According to ML-r²SCAN, quasi-harmonic to first order, ZrC in Fm-3m has an average linear CTE at room temperature (r2SCAN) of 5.7 ppm/°C.

At the ML-r²SCAN, quasi-harmonic to first order level, hexagonal Ho-Al compound Ho5Al4 in No. 193 shows an average linear CTE at room temperature (r2SCAN) of 12.5 ppm/°C.

At the ML-r²SCAN, quasi-harmonic to first order level, tetragonal hafnium chromium tin antimonide (Hf2Cr2SnSb) in No. 115 shows an average linear CTE at room temperature (r2SCAN) of 9.4 ppm/°C.

According to ML-r²SCAN, quasi-harmonic to first order, monoclinic Sc2Si2S7 in No. 12 has an average linear CTE at room temperature (r2SCAN) of 7.5 ppm/°C.